Rough figures, taken from calculations and perturbed at random

According to approximate hybrid DFT (HSE06), Lu incorporated on the Hf sublattice complexed with Al incorporated on the Hf sublattice in baddeleyite-type hafnium oxide (remark: the host may rearrange around Al_Hf–Lu_Hf(+1); a lower state of Al_Hf–Lu_Hf(+1) may be missing; the host may rearrange around Al_Hf–Lu_Hf(0)) has an ε(0/+) − Ev of 1.06 eV.